Learned estimates of DFT results for real and hypothetical materials.

formula & symmetry & method & surface energy γ [J/m^2] \\
\hline
(1 1 1) Cs4 F8 Fr1 O4 V1 W1 surface & Pmm2, #25 & ML-r2SCAN meta-GGA & 0.2 \\